Surrogate-model predictions

Task: estimate the ML-predicted HSE06 result for Sc substituting for Si beside Ge replacing a Si atom in α-quartz SiO2.
Answer: binding energy for all-neutral constituents 0.11 eV

Q: What does surrogate HSE06 give for F on O's site next to Li on Hf's site in monoclinic HfO2?
A: The binding energy (positive if they attract) (F_O(+1) + Li_Hf(0) → F_O–Li_Hf(+1)) is 0.63 eV.

Q: What does surrogate HSE06 give for a complex of C on the O sublattice and one Mn atom in place of a host Sn atom at nearest-neighbour separation in litharge-type SnO?
A: The binding energy of the +4 complex is 1.18 eV.

Task: estimate the ML-predicted r2SCAN result for migration of interstitial Fe in ZnO (P63mc) (wurtzite, charge +3).
Answer: activation energy for migration 0.81 eV

Task: estimate the ML-HSE06 result for a Lu atom occupying a Ga site next to interstitial Li in ZB GaAs.
Answer: energy lowering upon pairing, Lu_Ga(0) + Li_i(+1) → Lu_Ga–Li_i(+1) 0.09 eV

Q: What does ML-predicted HSE06 give for Be substituting for Zr as a nearest neighbour of an interstitial Na atom in Hf0.5Zr0.5O2 in hafnia's polar orthorhombic form, with Hf and Zr in alternate (001) planes (remark: shallow levels aren't counted)?
A: The (0/-1) level measured from the valence band maximum is 1.15 eV.

Q: What does ML-HSE06 give for the La_Ge-P_O pair in rutile GeO2 (remark: shallow levels aren't counted)?
A: The transition level below conduction band (+2/0) is 1.77 eV.

Q: What does ML-predicted r2SCAN give for Hf_C–V_C pair, q = -2 in 4H-SiC?
A: The migration enthalpy is 4.03 eV.